ML-r2SCAN+rVV10 gives the (012) surface of InGa2S3 [Pnnm] an ionization potential of 5.79 eV. ML-r2SCAN+rVV10 predicts that a (10-11) slab of ScSbF6 [R-3, #148] has an ionization potential of 7.30 eV. ML-r2SCAN+rVV10 predicts that a (10-1) slab of Cd2Sr4Na4Ge3Te10 [P21, #4] has an ionization potential of 4.28 eV. ML-r2SCAN+U gives a (131) slab of Zn2GePd2O8 [C2/m, #12] an ionization potential of 6.68 eV. ML-DFT-r2SCAN predicts that a (100) slab of Ru3Sr2O12 [C2/c, #15] has an ionization potential of 5.72 eV. ML-r2SCAN+rVV10 gives a (0001) slab of MoB2S4 [P-6, #174] an ionization potential of 5.61 eV. ML-r2SCAN+rVV10 gives a (110) slab of AlZn2AgSe4 [I-42m, #121] an ionization potential of 6.02 eV. ML-r2SCAN+rVV10 gives the (100) surface of CsTaN2 [I-42d] an ionization potential of 2.93 eV. ML-DFT-r2SCAN predicts that a (12-31) slab of FrAsP2O8 [P-3, #147] has an ionization potential of 7.35 eV. ML-DFT-r2SCAN gives a (110) slab of NiCoF5 [Immm, #71] an ionization potential of 8.07 eV. ML-DFT-r2SCAN gives a (10-14) slab of Cr2AlScS6 [R3, #146] an ionization potential of 5.98 eV. ML-r2SCAN+rVV10 gives a (01-15) slab of NbLi2KSi4O12 [R3c, #161] an ionization potential of 5.97 eV.